Task: estimate the ML-r2SCAN+rVV10 shifted to the HSE06 gap result for orthorhombic Ba₃₃AlIn₅Ga₂₇As₃ (space group No. 45).
Answer: efficiency of an ideal solar cell 0.5 μm thick by direct absorption 14.8 %

Q: What does ML-r2SCAN+rVV10 shifted to the HSE06 gap give for Cs2Rb3Cl5O20 (space group Cm)?
A: The efficiency of an ideal solar cell 0.5 μm thick by direct absorption is 0.0 %.

Q: What does ML-r2SCAN shifted to the HSE06 gap give for monoclinic YSc₃In₃Ga₉S₂₄ (space group No. 13)?
A: The efficiency of an ideal solar cell 0.5 μm thick by direct absorption is 5.7 %.

Task: estimate the ML-r2SCAN shifted to the HSE06 gap result for LaGeF7 (space group P21/c).
Answer: efficiency of an ideal solar cell 0.5 μm thick by direct absorption 0.0 %